ML-r²SCAN gives the Fe-Ir-Pd-Pt compound Fe6Ir4Pd15Pt2 (space group Pmma) an estimated bandgap energy of 0.00 eV.
ML-r²SCAN predicts that NaLiY2F8 (space group C2) has an estimated bandgap energy of 7.71 eV.